Estimates, from a fitted model

Each compound, then its ML-estimated energy gap [electron-volts]
Ba1.1Eu0.001ICl0.899 5.52
PtS4Sn 1.41
Cs3Ho2O12Ti3Tl 3.44
Al3P2Sb 1.85
Nb2O14Se3 3.49
BiSBr0.63Cl0.37 (space group Pnma) 1.86
Al0.52Ga0.48N 4.59
Al4GeTe7 1.62